These notes report only estimates from a machine-learned model of what the named methods would give, not calculations or measurements. Some random noise has been added.

The ML-estimated HSE06 value of the total cluster binding energy for a monovacancy with one S and three Te substituted in its first shell in silicon (remark: all defects neutral) is 10.64 eV.
Going by ML-estimated HSE06, the defect-defect binding energy for the 1NN complex of substitutional Cr on the Si site with one Ag atom in an interstitial position in silicon (remark: all defects neutral) should be 3.13 eV.
Property: pair stabilization energy (energy saved by combining two neutral defects into a neutral complex); system: the Cl interstitial immediately neighbouring substitutional H on the Si site in Si; ML-estimated HSE06 value: 3.03 eV.
The ML-estimated HSE06 data give the defect-defect binding energy for the first-neighbour pair formed by an extra Ta atom between lattice sites and the V_Ge defect in SiGe, ordered as zinc blende (the real alloy is random) (remark: all defects neutral) as 2.66 eV.
The ML-estimated HSE06 data give the defect binding energy (pair and separate parts all uncharged, positive means bound) for the nearest-neighbour configuration of Mn at a site normally held by Ge and a substitutional Cr atom in Ge as about 2.3 eV.
Evaluating the defect-pair binding energy for Mn occupying one Ge site and interstitial Au side by side in SiGe (remark: all defects neutral) with ML-estimated HSE06 gives 1.5 eV.
Entry for the Ru interstitial added to the SiV complex in germanium: ML-estimated HSE06 sequential binding energy (energy with which the preformed neutral cluster holds one further neutral interstitial) = 4.3 eV.
For the defect in silicon made by adding an interstitial vanadium atom to a vacancy whose nearest neighbours include two Al (remark: all defects neutral), the ML-estimated HSE06 binding energy of the added interstitial is 2.5 eV.
With ML-estimated HSE06, the interstitial-to-cluster binding energy for Ti at an interstitial site attached to a cluster of four B substituted next to a vacancy in germanium (remark: all defects neutral) is 4.22 eV.
Modelling Mo at an interstitial site in the first coordination shell of S at an interstitial site in Ge (Fd-3m) with ML-estimated HSE06, one finds that the defect binding energy (pair and separate parts all uncharged, positive means bound) is 1.08 eV.
Q: What is the ML-estimated HSE06 capture energy (drop in energy on adding one neutral interstitial to the neutral cluster) for an extra Mo atom between lattice sites held at a vacancy with one Bi on neighbouring lattice sites in silicon? A: 2.5 eV.
In the ML-estimated HSE06 description of interstitial Zr and substitutional Pt on neighbouring sites in germanium, the pair dissociation energy (energy needed to split the neutral pair into isolated neutral defects) is about 2.20 eV.
